Properties predicted by machine learning for materials that may not exist:

With ML-HSE, we obtain for a Eu_La center in LaSiBO5 stillwellite (No. 144) (remark: further charges may be stable) an E(0/−1) - E_VBM of 3.47 eV. With ML-r²SCAN, we obtain for monoclinic Sr2LaTaO6 (strontium lanthanum tantalum oxide) (No. 14) (remark: without LO-TO splitting) an ω_max(Γ) of 768 1/cm. With ML-r²SCAN, we obtain for Th2AgGe5IrPt4 (P21/m) an electron-phonon resistivity at 300 K of 37.9 μΩ-cm. Calculations on amorphous Ge22Sn5Se73 with ML-r²SCAN (remark: a learned potential made the glass) yield a static relative permittivity ε_r of 8.7. Calculations on K4Ba9O16 (Fmm2) with ML-r²SCAN yield a formation enthalpy of -2.11 eV atom⁻¹. Calculations on an As_Se center in triclinic GeSeS3 (No. 1) with ML-r²SCAN with HSE06 band edges (remark: further charges may be stable) yield an E(0/−1) - E_VBM of 1.40 eV. With an ML model of the study of a defect (r²SCAN, against HSE06's band edges), we obtain for a Ni_i center in monoclinic Ni2HgSnSe2S2 (No. 5) (remark: further charges may be stable) an E_form (mid-gap Fermi level, growth conditions favoring the defect) of 0.95 eV. Calculations on La on Si's site in Ba3La3Cu7SiS13 (P63) with ML-DD-RSH-CAM (remark: further charges may be stable) yield an E(0/−1) - E_VBM of 0.66 eV. Calculations on Pd on a BP (110) substrate with ML-r²SCAN with HSE06 band edges (remark: this method failed a lab check) yield a barrier height Φ_Bn of 1.32 eV. With ML-r²SCAN, we obtain for tetragonal Sc-Rh-Al compound ScRh5Al4 (No. 123) an estimated band-gap energy of 0.00 eV. Calculations on triclinic Ni3Mo3C12O12F13 (No. 2) with ML-r²SCAN+rVV10 yield a formation enthalpy of -1.44 eV atom⁻¹. Calculations on monoclinic Ta2Al2NiRu2Rh (No. 6) with ML-r²SCAN yield a formation enthalpy of -0.66 eV atom⁻¹. With ML-r²SCAN+U, we obtain for orthorhombic Cr2Cu8Ni5O16 (chromium copper nickel oxide) (No. 35) a formation enthalpy of -1.14 eV atom⁻¹. Calculations on CaMg2AsP (P3m1) with ML-r²SCAN, quasi-harmonic to first order yield a r2SCAN-calculated average linear thermal expansivity at T = 300 K of 12.7 ×10⁻⁶ K⁻¹. With ML-r²SCAN+rVV10, we obtain for the (20-1) surface of triclinic C24H22CuN4O8 (No. 2) (from the bulk band edges) a valence band maximum below the vacuum level of 5.33 eV. With ML-r²SCAN+rVV10 with HSE06 band edges, we obtain for a PdAs2 (111)/SrTe (100) stack (remark: this method failed a lab check) a barrier height Φ_Bn of 1.05 eV. Calculations on orthorhombic La3Ti8Ge2Ru9 (No. 69) with ML-GGA-PBEsol yield an electron-phonon resistivity at 300 K of 72 μΩ-cm. With ML-r²SCAN+U, we obtain for the (10-10) surface of trigonal LiZnCoF6 (lithium zinc cobalt fluoride) (No. 163) (from the bulk band edges) a valence band maximum below the vacuum level of 8.87 eV. Calculations on amorphous Nb0.63La0.37O2.13 with ML-r²SCAN+rVV10 (remark: a learned potential made the glass) yield a formation energy of -3.23 eV atom⁻¹. Calculations on a Mg_Li center in tetragonal Li2CN2 (No. 139) with ML-r²SCAN with HSE06 band edges (remark: further charges may be stable) yield an E(0/−1) - E_VBM of 4.42 eV. With ML-r²SCAN, we obtain for monoclinic Ti2SnPbSe4O4 (No. 9) a shear modulus of 26.1 GPa. Calculations on tetragonal Ra2OsO4 (radium osmium oxide) (No. 139) with ML-r²SCAN yield a bulk elastic modulus of 120 GPa. With ML-r²SCAN with HSE06 band edges, we obtain for a C_H center in triclinic C16H14N2O5 (No. 2) (remark: further charges may be stable) an E(+1/0) - E_VBM of 1.24 eV. With ML-r²SCAN, we obtain for the (100) surface of tetragonal Ti-Mo-Mn compound Ti2Mo8Mn5 (No. 136) a surface energy γ of 2.60 J m-2.